# Output of a DFT surrogate for real and hypothetical materials

With ML-HSE06, we obtain for Nd3Cu3Sb4 (No. 220) (remark: 4f levels left out) an estimated energy gap of 0.54 eV.

Calculations on C18H12N6Si (No. 2) with ML-HSE06 yield an estimated energy gap of 2.83 eV.

Calculations on (OH4)2Si(OH3)S3·2NH3 (P-1) with ML-HSE06 yield an estimated energy gap of 4.54 eV.

Calculations on Rb4Pa3NbF24 (No. 7) with ML-GW (G0W0@r2SCAN) yield an estimated energy gap of 8.65 eV.